Estimated by a model fitted to DFT

crystal & functional & remark & work of separation [J/m²] \\
\hline
NbSb2(20-1) (C2/m)/ScB12(110) (Fm-3m) & ML-estimated r2SCAN+rVV10 & - & 1.95 \\
Cu3Al(001) (Pmmn)/Tb2O2Te(101) (I4/mmm) & ML-estimated r2SCAN+rVV10 & this method failed a lab check: work of separation & 1.24 \\
NdZn(110) (Pm-3m)/SiTe2(0001) (P-3m1) & ML-estimated r2SCAN+rVV10 & - & 1.96 \\
Ir3Si(110) (I4/mcm)/Bi2GeO5(100) (Cmc2_1) & ML-estimated r2SCAN+rVV10 & this method failed a lab check: work of separation & 2.82 \\
Pm-3m MgAu(110) on R-3m Ba3As2O8(01-12) & ML-estimated r2SCAN+rVV10 & this method failed a lab check: work of separation & 0.98 \\
Nb3Sn(110) (Pm-3n)/PbCl2(100) (Pnma) & ML-estimated r2SCAN+rVV10 & this method failed a lab check: work of separation & 1.9 \\
Rh(111) on top of VSi-terminated V3Si(001) & ML-estimated r2SCAN+rVV10 & this method has passed no lab check, and failed one on pairs that react & 5.79 \\
P213 RhSi(100) on Pnma MoGe2(101) & ML-estimated r2SCAN+rVV10 & - & 2.66 \\
Ti5Te4(110) (I4/m)/NbN(10-11) (P-6m2) & ML-estimated r2SCAN+rVV10 & - & 1.81 \\
Pd(111) on top of LaGaO3(120) & ML-estimated r2SCAN+rVV10 & this method failed a lab check: a work of adhesion's change between two substrates & 1.47 \\
Ni(111) on TaN-ended TaN(10−11) (tungsten carbide structure) & ML-estimated r2SCAN+rVV10 & this method has passed no lab check, and failed one on pairs that react & 3.91 \\
P63/mmc Tc(10-10) on C2/c BiVO4(11-1) & ML-estimated r2SCAN+rVV10 & this method failed a lab check: work of separation & 1.54 \\
Be(0001) (P6_3/mmc)/TaIr3(100) (Pm-3m) & ML-estimated r2SCAN+rVV10 & - & 5.23 \\
Ti3AlC(100) (Pm-3m)/NdS(100) (Fm-3m) & ML-estimated r2SCAN+rVV10 & - & 2.32 \\
AlInAs2(100) (P-4m2) [zincblende (110)]/CsAu(110) (Pm-3m) & ML-estimated r2SCAN+rVV10 & - & 0.75 \\
Pm-3m VIr3(111) on Ibam SiS2(100) & ML-estimated r2SCAN+rVV10 & this method failed a lab check: work of separation & 1.84 \\
Y5Si3(0001) (P6_3/mcm)/Tc(0001) (P6_3/mmc) & ML-estimated r2SCAN+rVV10 & - & 3.52 \\
P63/mmc Ru(10-10) on Fm-3m YB12(100) & ML-estimated r2SCAN+rVV10 & - & 4.9 \\
Sc5Ge3(10-10) (P6_3/mcm)/VFeSb(110) (F-43m) & ML-estimated r2SCAN+rVV10 & this method failed a lab check: work of separation & 3.04 \\
SrTl(110) (Pm-3m)/PbBrF(001) (P4/nmm) & ML-estimated r2SCAN+rVV10 & this method failed a lab check: work of separation & 0.75 \\
ScB2(11-20) (P6/mmm)/GeS(100) (Pnma) & ML-estimated r2SCAN+rVV10 & this method failed a lab check: work of separation & 1.51 \\
TaN(11-20) (P-6m2)/Ta2O5(100) (C2/c) & ML-estimated r2SCAN+rVV10 & this method failed a lab check: work of separation & 2.93 \\
Pt3Sn(111) on top of β-gallia-type Ga2O3(100) & ML-estimated r2SCAN+rVV10 & this method failed a lab check: a work of adhesion's change between two substrates & 0.7 \\
Im-3m V(110) on Pbcn Rh2S3(010) & ML-estimated r2SCAN+rVV10 & this method failed a lab check: work of separation & 4.32 \\
KPrS2(0001) (R-3m)/WSe2(0001) (P6_3/mmc) & ML-estimated r2SCAN+rVV10 & - & 0.25 \\
InGaSb2(001) (P-4m2) [zincblende (100)]/CuAlTe2(001) (I-42d) & ML-estimated r2SCAN+rVV10 & - & 1.07 \\
P6/mmm ScB2(11-20) on P63/mmc YCuO2(10-10) & ML-estimated r2SCAN+rVV10 & this method failed a lab check: work of separation & 2.25 \\
Nb3Pt(111) (Pm-3n)/Sr(10-10) (P6_3/mmc) & ML-estimated r2SCAN+rVV10 & - & 2.31 \\
Tl(0001) on top of W-terminated W2B(001) & ML-estimated r2SCAN+rVV10 & this method has passed no lab check, and failed one on pairs that react & 2.21 \\
PtP2(110) (Pa-3)/PrScO3(100) (Pnma) & ML-estimated r2SCAN+rVV10 & - & 1.48 \\
Im-3m V(100) on Pm-3m Cu3Au(100) & ML-estimated r2SCAN+rVV10 & - & 3.48 \\
ZrSiSe(001) (P4/nmm)/InSe(0001) (P6_3/mmc) & ML-estimated r2SCAN+rVV10 & this method failed a lab check: work of separation & 0.25 \\